Estimated by a model fitted to DFT

{"compound": "monoclinic HfO2", "system": "nearest-neighbor pair of an extra, interstitial N atom and a Li atom occupying a Hf site", "method": "surrogate HSE06", "binding energy evaluated at the host's own trapped hole's level [eV]": 1.93}
{"compound": "GeO2", "space_group": "P42/mnm", "system": "C(O) diffusing via V(O) in the 0 charge state, rutile", "method": "estimated r2SCAN", "diffusion barrier [eV]": 2.84}